Source of all values: a machine-learned model estimating the named method's output, not calculations or measurements. Some random noise has been added.

Within estimated r2SCAN+rVV10, the interfacial work of separation (both surfaces relaxed, impurity retained by the one that binds it more strongly) for the Ru(0001)/Hf-ended aluminium diboride-type HfB2(0001) boundary decorated with an amount of Cl equivalent to 0.89 ML (remark: this method has passed no lab check, and failed one on pairs that react) comes to about 1.1 J/m2.
For a layer of Ca(001) on a substrate of Ga2O3(100) (β-gallia structure) with 2.3 atoms of Al per square nanometre sandwiched between them (remark: this method failed a lab check: a work of adhesion's change between two substrates), the work of separation after relaxation at the estimated r2SCAN+rVV10 level of theory is about 1.8 J/m².
Based on estimated r2SCAN, the work of separation (relaxed, with the impurity staying on whichever surface gives the lower energy) for a layer of Pd(111) on a substrate of tetragonal zirconia-type ZrO2(001) with 2.6 atoms/nm² of N sandwiched between them (remark: not checked against measurements) is estimated at 0.51 J/m².
The estimated r2SCAN data give the separation energy per unit area (after relaxation, impurity kept on the side that minimizes the energy) for Bi(0001) deposited over N impurities at 5.4e14 cm⁻² on ζ-Fe2N-type Mo2C(111) (remark: not checked against measurements) as 0.3 J/m².
With the estimated r2SCAN functional, the relaxed separation work for Ta(110)/Ti-ended 211 MAX-type Ti2AlN(0001) with H at 0.60 monolayer coverage between film and substrate (remark: not checked against measurements) works out to 3.5 J/m2.
Question: For Mo(110) on Co-ended CoSi(111) (FeSi structure) with 7.0 C atoms per square nanometre where the two meet (remark: not checked against measurements), what is the relaxed separation energy per unit area in estimated r2SCAN? Answer: about 2.9 J/m2.
In the case of Ni(111) on Hf-ended SrHfO3(010) (orthorhombic perovskite structure) with 12.0 Si atoms per square nanometre trapped beneath the film (remark: this method failed a lab check: a work of adhesion's change between two substrates), the work of separation after relaxation from estimated r2SCAN+rVV10 is 1.3 J/m2.
Using estimated r2SCAN+rVV10, we find that the work of separation (relaxed, with the impurity staying on whichever surface gives the lower energy) for the Cd(0001)/tetragonal zirconia-type HfO2(001) interface with Ti at an areal density of 13.5 nm^-2 (remark: this method failed a lab check: a work of adhesion's change between two substrates) is about 2.2 J/m².
For the Sn(100)/wurtzite-type ZnO(10-10) junction incorporating Mn at 11.1 atoms per nm² (remark: not checked against measurements), we find the estimated r2SCAN separation energy per unit area (after relaxation, impurity kept on the side that minimizes the energy) to be 1.0 J/m².
Within the estimated r2SCAN+rVV10 approximation, the work of separation for the interface between Re(0001) and anti-anatase-type Mo2N(001) containing 3.3 atoms/nm² of S (remark: this method has passed no lab check, and failed one on pairs that react) takes the value 2.4 J/m².
For Cr(110) on TiN(110) (rock salt structure) with 5.3 atoms/nm² of Cl trapped beneath the film (remark: not checked against measurements), we find the estimated r2SCAN relaxed adhesion energy (work per area to split the interface, minimized over which surface keeps the impurity) to be 0.6 J/m2.
In estimated r2SCAN, the relaxed interfacial work of separation associated with Ta2C(01-12) (anti-CdI2 structure) covered first with 0.43 ML of N and then with Os(0001) (remark: not checked against measurements) is about 2.7 J/m².
In estimated r2SCAN+rVV10, the relaxed work of separation (impurity left on the energetically preferred surface) associated with RuAl(110) on MgAl2O4(001) (spinel structure) with a sheet density of 3.1e14 F atoms per cm² trapped beneath the film (remark: this method failed a lab check: a work of adhesion's change between two substrates) is about 0.73 J/m².
We report the estimated r2SCAN work of separation for Co(0001) on wolframite-type MgWO4(010) with 5.8e14 S atoms per square centimetre trapped beneath the film (remark: not checked against measurements) as 0.01 J/m².
The relaxed adhesion energy (work per area to split the interface, minimized over which surface keeps the impurity) for the interface between Mo(110) and LaScO3(010) (orthorhombic perovskite structure) containing 3.1 atoms/nm² of O (remark: not checked against measurements), according to estimated r2SCAN, is 1.41 J/m².
This section concerns Ir(001) deposited over F impurities at 4.2e14 cm⁻² on zircon-type ZrSiO4(100) (remark: this method failed a lab check: a work of adhesion's change between two substrates), whose film-substrate work of separation (including relaxation, with the impurity remaining on the surface where it is more stable) in estimated r2SCAN+rVV10 is 1.5 J/m2.
